A fitted model's guesses.

ML-r2SCAN+rVV10 run on amorphous Li90La10 oxide (remark: a learned potential made the glass) finished: Young's modulus (Y) = 72 GPa
ML-r2SCAN with HSE06's shift run on non-crystalline Se₆₄As₂₀S₁₆ (remark: a learned potential made the glass; this method failed a lab check) finished: predicted Tauc band gap = 1.6 eV
ML-DFT-r2SCAN run on YbCoBi (P4/nmm) finished: ΔEf = -0.4 eV atom⁻¹
ML-r2SCAN+rVV10 run on non-crystalline Ge₄₀As₂₇Se₂₃Te₁₀ (remark: a learned potential made the glass) finished: volumetric mass density = 5.0 g/cm3
ML-r2SCAN with HSE06's shift run on amorphous Si27Nb28B23Zr22 oxynitride with 45% N (remark: a learned potential made the glass; this method failed a lab check) finished: predicted Tauc band gap = 3.3 eV
ML-r2SCAN+rVV10 run on Co (0001) coating on LaAlO₃ (11−20) (remark: this method failed a lab check) finished: ideal work of separation (W_sep) = 1.4 J m-2
ML-DFT-r2SCAN run on YCu3Al2 (P6/mmm) finished: ΔEf = -0.4 eV atom⁻¹
an ML model of the study of adsorption in HSE06+D4 (starting from r2SCAN+rVV10's structures) run on KSiB₃ (R-3m), (0001) surface plane finished: ΔE_O* (HSE06+D4) = -0.4 eV
ML-DFT-r2SCAN run on Mg3SrTa2O9 (P-3m1) finished: mh* = 2.0 m0
ML-DFT-r2SCAN run on non-crystalline Te₆₃Ge₂₆In₁₁ (remark: a learned potential made the glass) finished: static relative permittivity εr = 27
ML-DFT-r2SCAN run on RhGe on GaAs(110) finished: interfacial energy σ = 1.0 J m-2
ML-r2SCAN, quasi-harmonic to first order run on Ba₂NiAs₂ (C2/m) finished: mean linear thermal expansion coefficient at 300 K from r2SCAN = 16 ×10⁻⁶ K⁻¹
ML-DFT-r2SCAN run on Mo₂Zn (I4/mcm), (112) surface plane finished: E_vac − EF = 4.2 eV
ML-r2SCAN+rVV10 run on CoAl(110) on KBr(001) (rock salt structure) (remark: this method failed a lab check) finished: ideal work of separation (W_sep) = 0.3 J m-2
ML-DFT-r2SCAN run on CaNi₄P₃ (P2₁/c) finished: bulk modulus K = 144 GPa
ML-DFT-r2SCAN run on Ge₂Si₅H₂ (Cm) finished: mh* = 0.5 m0